Rough figures, taken from calculations and perturbed at random.

The short answer is that the approximate hybrid DFT (HSE06) partition energy ΔE_part (Si₀.₅Ge₀.₅ − Ge) for P substituting for Ge or Si at the interface between Si₀.₅Ge₀.₅ and the Ge(001) substrate (1.55×10¹⁴ cm⁻²) (remark: the alloy is an ordered stand-in) is -0.31 eV.
The solute energy within Al₀.₂₅Ga₀.₇₅As referenced to that within GaAs for substitutional Mn on the Al or Ga site at the Al₀.₂₅Ga₀.₇₅As/GaAs(001) heterointerface (1.56×10¹⁴ cm⁻²), according to approximate DFT (r2SCAN), is about 0.10 eV.
The approximate DFT (r2SCAN) number for the transfer energy from bulk Si to bulk Ge of Zn in place of Ge or Si at the interface of Ge on Si(111) (1.95×10¹⁴ per cm²) is about -0.90 eV.
Modelling the Si₀.₇₅Ge₀.₂₅/Si(110) heterostructure with an interfacial Ge or Si atom replaced by B (1.19×10¹⁴ cm⁻²) (remark: the alloy is an ordered stand-in) with approximate DFT (r2SCAN), one finds that the partition energy ΔE_part (Si₀.₇₅Ge₀.₂₅ − Si) is about -0.18 eV.
System: substitutional Pb on Ge or Si sites at the Ge/Si(110) interface (1.59×10¹⁴ cm⁻²); functional: approximate DFT (r2SCAN); transfer energy from bulk Si to bulk Ge: 0.0 eV.
For a system consisting of F in an interfacial interstitial site of the Si₀.₅Ge₀.₅/Ge(001) heterostructure (1.55×10¹⁴ cm⁻²) (remark: the alloy is an ordered stand-in), the approximate hybrid DFT (HSE06) partition energy ΔE_part (Si₀.₅Ge₀.₅ − Ge) is about -0.36 eV.
We report the approximate DFT (r2SCAN) partition energy ΔE_part (Si₀.₅Ge₀.₅ − Si) for Cu in an interfacial interstitial site of the Si₀.₅Ge₀.₅/Si(110) heterostructure (1.19×10¹⁴ cm⁻²) (remark: the alloy is an ordered stand-in) as 0.2 eV.
With the approximate hybrid DFT (HSE06) functional, the partition energy ΔE_part (Si₀.₅Ge₀.₅ − Si) for the Si₀.₅Ge₀.₅/Si(110) heterostructure with an interfacial Ge or Si atom replaced by Tl (1.19×10¹⁴ cm⁻²) (remark: the alloy is an ordered stand-in) works out to -0.20 eV.
The approximate DFT (r2SCAN) number for the solute energy within In₀.₅Al₀.₅P referenced to that within In₀.₅Ga₀.₅P of the chlorine interstitial at the interface between In₀.₅Al₀.₅P and the In₀.₅Ga₀.₅P(001) substrate (1.55×10¹⁴ cm⁻²) is about -0.1 eV.
Property: solute energy within Al₀.₂₅Ga₀.₇₅N referenced to that within GaN; system: substitutional Ge on the Al or Ga site at the Al₀.₂₅Ga₀.₇₅N/GaN(0001) heterointerface (2.85×10¹⁴ cm⁻²); approximate hybrid DFT (HSE06) value: 0.06 eV.
For substitutional Sn on Ge or Si sites at the Ge/Si(110) interface (1.59×10¹⁴ cm⁻²), approximate hybrid DFT (HSE06) gives the transfer energy from bulk Si to bulk Ge as 0.1 eV.
The approximate hybrid DFT (HSE06) value of the transfer energy from bulk Si to bulk Ge for substitutional Ga on Ge or Si sites at the Ge/Si(110) interface (1.59×10¹⁴ cm⁻²) is about -0.59 eV.
Note on P in place of Ge or Si at the interface of Si0.5Ge0.5 on Si(110) (1.19×10¹⁴ per cm²) (remark: the alloy is an ordered stand-in): partition energy ΔE_part (Si₀.₅Ge₀.₅ − Si) with approximate hybrid DFT (HSE06) is about 0.04 eV.
Using approximate hybrid DFT (HSE06), we find that the partition energy ΔE_part (Si₀.₇₅Ge₀.₂₅ − Si) for the Si₀.₇₅Ge₀.₂₅/Si(001) heterostructure with an interfacial Ge or Si atom replaced by Al (1.69×10¹⁴ cm⁻²) (remark: the alloy is an ordered stand-in) is -0.29 eV.
